Surrogate-model predictions for possibly hypothetical materials (not calculations)

Sr3CaSi2 (space group Ibam) by ML-r²SCAN → elastic tensor component C12 19 GPa
W3MoCu8Zn4O24 (space group R3, #146) by ML-r2SCAN+U and HSE06 → elastic tensor component C12 95 GPa
Au3Cs2 (space group R-3m, #166) by ML-r²SCAN → elastic tensor component C12 20 GPa
Zn5Pt6Hf (space group Cmmm, #65) by ML-r²SCAN → elastic tensor component C12 140 GPa